These calculated values have been blurred a little, so none is exact

Compound & Space group & System & Method & Remark & Result \\
\hline
beta-Ga2O3 & - & 1NN complex of Si occupying one Ga site with the Fe_Ga substitutional defect & approximate HSE06 & - & equilibrium binding energy at the host's own trapped hole's level -0.35 eV \\
diamond cubic Si & Fd-3m & Au at a site normally held by Si as a nearest neighbour of N at a site normally held by Si & approximate HSE06 & - & energy gain upon Au_Si(0) + N_Si(+1) → Au_Si–N_Si(+1) 0.51 eV \\
TiO2 & P42/mnm & aluminum migration by the vacancy mechanism, rutile, on Ti's site, paired with a vacancy of Ti, charge -5 & approximate r2SCAN & The guest and the vacancy have formal charges of one sign, so they may repel, and be kept together only by the definition & long-range migration barrier (in all three dimensions) 1.75 eV \\
wurtzite GaN & - & vacant Ga site beside Cd at a Ga site & approximate HSE06 & Cd_Ga–v_Ga(0) can rearrange into a lower defect; the host may rearrange around Cd_Ga–v_Ga(0); Cd_Ga–v_Ga can rearrange into a lower defect & binding energy of the pair in charge state 0 1.09 eV \\